Machine-learning estimates, not calculations

At the estimated HSE06 level, S at a site normally held by O and Cd at a site normally held by Zn side by side in wurtzite ZnO shows an association energy for Cd_Zn(+1) + S_O(0) → Cd_Zn–S_O(+1) of 0.19 eV.